Surrogate-model predictions for known or invented materials (not simulated directly)

RaZnSe2 (space group Cmcm) by ML-r2SCAN → ω_max 251 1/cm
ordered Hg0.5Zn0.5Te (space group Pmc21) by ML-r2SCAN → ω_max 187 1/cm
NaSbO2(CO3) (space group Pmn21) by ML-r2SCAN → ω_max 1602 1/cm
Sr2Nd2Al3Ga3O14 (space group P-1) by ML-r2SCAN → ω_max 878 1/cm
strontium zinc oxide (space group Pna21) by ML-r2SCAN → ω_max 594 1/cm
Ca3La3(BO3)5 (space group P63mc) by ML-r2SCAN → ω_max 1372 1/cm
Ca5MnO6 (space group C2/m) by ML-r2SCAN+U → ω_max 558 1/cm
Rb7ZnGa7Si8S31 (space group Cc) by ML-r2SCAN+rVV10 → ω_max 588 1/cm
SrNiPt2O5 (space group Fdd2) by ML-r2SCAN+U → ω_max 697 1/cm
Ca2ZnBiNi (space group Cmc21) by ML-r2SCAN+rVV10 → ω_max 235 1/cm
NaBa3TaO6 (space group R-3m) by ML-r2SCAN → ω_max 680 1/cm
CsAuSe (space group Cmcm) by ML-r2SCAN+rVV10 → ω_max 244 1/cm